## Cs2KScAs2(010) slab (space group Ibam, no. 72), from the bulk band edges
ML-DFT (r2SCAN) results
ionization potential (IP): 1.72 eV